These calculated values have been blurred a little, so none is exact.

In approximate r2SCAN+rVV10 with HSE06 band edges, the hole barrier from the lower sheet into the upper associated with 1L-MoO3/1L-MgAl2S4 (remark: unreliable, as it has next to no gap; this method failed a lab check: barrier for holes) is 1.94 eV.
Going by approximate r2SCAN with HSE06 band edges, the hole barrier for the MoSi2/Si(111) contact, with interfacial Ba (remark: this method failed its lab check) should be about 0.28 eV.
In the case of P-4m2 InGaAs2(100) [zincblende (110)] on Pn-3m Cu2O(110), the work of separation from approximate r2SCAN+rVV10 is about 1.32 J/m².
We report the approximate r2SCAN+rVV10 with HSE06 band edges valence offset (film less substrate) for tetragonal SnO2(100)/palmierite-type Ba3V2O8(01-12) as about -1.05 eV.
With the approximate r2SCAN functional, the transition level above valence band (+1/0) for B on Si's site next to interstitial H in α-quartz SiO2 (P3221) works out to about 0.09 eV.
Approximate r2SCAN | W with Re in solid solution (400 K) | free energy of segregation to grain boundaries | -0.8 eV
The approximate r2SCAN result for the unrelaxed work of separation of amorphous Al2O3 with a largely disordered Cr3Sr overlayer, interfacial oxygen 2 nm⁻² (remark: a learned potential made the glass) is 2.85 J/m².
The approximate r2SCAN+rVV10 with HSE06 band edges value of the hole barrier for cubic SrTiO3(110) contacted by L21 Co2FeAl(110) (remark: this method failed a lab check: a barrier's change between two metals on one substrate) is 2.93 eV.
For a defect pair of Ga at the Al position and La at the Al position (GaAl–LaAl) in alpha-Al2O3 (R-3c, #167), approximate PBE0 gives the transition level above valence band (+1/0) as about 1.44 eV.
The approximate HSE06 prediction for the top of the highest hop in which the guest moves of the B–vacancy pair moving on the C sublattice in 4H-SiC (P6_3mc, #186, charge state -1) is about 3.1 eV.
Checked the approximate r2SCAN with HSE06 band edges electron barrier for the WSi2/GaN(000-1) contact (remark: this method failed its lab check) and got 0.02 eV.
The vacancy formation energy obtained with approximate r2SCAN for Re migration by the vacancy mechanism in Ag (Fm-3m, fcc, on Ag's site, paired with a vacancy of Ag) (remark: The lowest form has the vacancy as far from the guest as the definition allows, so they may repel, and be kept together only by the definition) is about 0.5 eV.
What does approximate r2SCAN give for the migration barrier (in all three dimensions) of Pd migration by the interstitial mechanism in SiC (F-43m, 3C, charge 0)? about 1.85 eV.
Question: For GaAs0.6875P0.3125/Ge0.9375Sn0.0625 on GaAs(110) (remark: this method failed a lab check: barrier for electrons), what is the electron barrier from the first layer into the second in approximate HSE06+SOC? Answer: -0.2 eV.
With exchange and correlation described by approximate r2SCAN, the activation energy of diffusion for the Ru–vacancy pair moving on the Nb sublattice in bcc Nb (Im-3m, #229) is 4.32 eV.
At the approximate r2SCAN level, the migration barrier (within the (0 0 1) plane) for Ag migration by the interstitial mechanism in BeO (P63mc, wurtzite, charge +1) (remark: In r2SCAN a form with the displaced host atom further from the guest, or the host further rearranged, lies up to 0.2 eV below the lowest compact form) is about 0.73 eV.
